Estimated by a model fitted to DFT

P4/mmm Sr2Nb5O9(001) on R-3 Y6WO12(11-20) by ML-predicted r²SCAN+rVV10 (remark: this method failed a lab check: work of separation) → work of separation 1.43 J/m²